Estimates, from a fitted model

ML-estimated Vickers hardness [GPa]
HfZrCrNbC4 24.4
Na4Se24 0.59
P2Se0.6Te0.4 3.03
Sc2Sn2O7 14.3
Sr17Ge3Ru2O27 7.6
Y2Cr2Ge3 5.8
WN0.376O0.564 17.8
Mn2.66Pt4.75Sn0.25O2 4.93